These calculated values have been blurred a little, so none is exact

- hexagonal La2O3, V_La-F_O complex: approximate hybrid DFT (HSE06) (remark: the host may rearrange around F_O–v_La(0); F_O–v_La can rearrange into a lower defect; the host may rearrange around v_La(-1)) binding energy ((F_O-V_La)^{0} formed from F_O^{+1} + V_La^{-1}, positive = bound) 0.29 eV
- HfO2 (Pca21), N on O's site next to a vacancy of O: approximate hybrid DFT (HSE06) (remark: the host may rearrange around N_O–v_O(+7); N_O–v_O(+7) may not be converged; the host may rearrange around N_O(+5); N_O(+5) may not be converged; a level of N_O–v_O may be missing) binding energy ((N_O-V_O)^{+7} formed from N_O^{+5} + V_O^{+2}, positive = bound) -0.96 eV
- 4H-SiC, V_Si-Ga_Si complex: approximate hybrid DFT (HSE06) (remark: Ga_Si–v_Si(0) can rearrange into a lower defect; Ga_Si–v_Si can rearrange into a lower defect; v_Si can rearrange into a lower defect) binding energy (neutral defects, positive = bound) 0.87 eV
- ZnGaInO4 (P2/m, #10), Sn_In-Sn_Ga complex, ordered arrangement of the alloy atoms: approximate hybrid DFT (HSE06) binding energy (E_F at the CBM, positive = bound) -0.78 eV
- hexagonal BN, V_N-Mg_B complex: approximate hybrid DFT (HSE06) binding energy (neutral defects, positive = bound) 6.21 eV
- theta-Al2O3, Hf_Al-Hf_Al complex: approximate hybrid DFT (HSE06) (remark: the host may rearrange around Hf_Al–Hf_Al(-2)) binding energy ((Hf_Al-Hf_Al)^{-2} formed from Hf_Al^{-1} + Hf_Al^{-1}, positive = bound) 0.72 eV
- diamond cubic Si (Fd-3m), As on Si's site next to As on Si's site: approximate hybrid DFT (HSE06) binding energy ((As_Si-As_Si)^{0} formed from As_Si^{+1} + As_Si^{+1} + 2 e⁻, positive = bound) 0.27 eV
- GaN, Mn_Ga-C_Ga complex: approximate hybrid DFT (HSE06) binding energy ((C_Ga-Mn_Ga)^{+1} formed from C_Ga^{+1} + Mn_Ga^{0}, positive = bound) 0.04 eV
- beta-Ga2O3, Ga_i-Al_Ga complex: approximate hybrid DFT (HSE06) binding energy ((Al_Ga-Ga_i)^{+3} formed from Al_Ga^{0} + Ga_i^{+3}, positive = bound) 0.23 eV
- cubic Sc2O3 (Ia-3, #206), V_Sc-N_O complex: approximate hybrid DFT (HSE06) binding energy ((N_O-V_Sc)^{+2} formed from N_O^{+2} + V_Sc^{0}, positive = bound) 5.66 eV
- wurtzite AlN (P63mc), Y on Al's site next to Zr on Al's site: approximate hybrid DFT (HSE06) binding energy ((Y_Al-Zr_Al)^{-1} formed from Y_Al^{0} + Zr_Al^{-1}, positive = bound) 0.6 eV
- wurtzite ZnO (P63mc), Cu on Zn's site next to Si on Zn's site: approximate hybrid DFT (HSE06) binding energy (neutral defects, positive = bound) 0.77 eV
- zinc-blende InP (F-43m), C on P's site next to Cd on In's site: approximate hybrid DFT (HSE06) (remark: C_P–Cd_In(+2) can rearrange into a lower defect; the host may rearrange around C_P–Cd_In(+2); C_P–Cd_In can rearrange into a lower defect) binding energy ((C_P-Cd_In)^{+2} formed from C_P^{-1} + Cd_In^{-1} + 4 h⁺, positive = bound) 0.47 eV
- ZrHfO4 (Pc, #7), Si_Hf-N_O complex, ordered arrangement of the alloy atoms: approximate hybrid DFT (HSE06) (remark: N_O–Si_Hf(+7) may not be converged; the host may rearrange around N_O(+7); N_O(+7) may not be converged) binding energy (Fermi level at the host's own trapped hole's level, positive = bound) 3.02 eV
- low quartz (SiO2), N_O-F_O complex: approximate hybrid DFT (HSE06) (remark: F_O–N_O(0) has rearranged away from the named sites) binding energy ((F_O-N_O)^{0} formed from F_O^{+1} + N_O^{-1}, positive = bound) 4.08 eV
- GaP, V_P-Mg_Ga complex: approximate hybrid DFT (HSE06) (remark: v_P can rearrange into a lower defect) binding energy ((Mg_Ga-V_P)^{0} formed from Mg_Ga^{-1} + V_P^{+1}, positive = bound) 1.19 eV